Neural-network predictions for materials that may not exist (not calculations)

Compound, Symmetry, Case, Functional, ΔEf [eV]
ScNiPt2, P4/mmm, "neutral Ni vacancy, Ni-rich", ML-DFT-r2SCAN, 1.15
Zn3Si4S2O15, P-1, "neutral Zn vacancy, Zn-rich", ML-r²SCAN+U, 4.81
MnS, P4/nmm, "neutral S vacancy, S-rich", ML-r²SCAN+rVV10, 3.88
strontium zinc oxide (SrZnO2), P4/mmm, "neutral O monovacancy, O-rich", ML-DFT-r2SCAN, 3.60
orthorhombic iron disilicide, -, "neutral Fe monovacancy, Fe-rich", ML-DFT-r2SCAN, 3.33
In3N17Si8, C2/m, "neutral N monovacancy, N-rich", ML-DFT-r2SCAN, 1.05
Ho2Nd2O8TeTi, P21/c, "neutral O monovacancy, O-rich", ML-DFT-r2SCAN, 4.84
Ca3O4Pb2Se9Zr3, P1, "neutral Se monovacancy, Se-rich", ML-DFT-r2SCAN, 0.49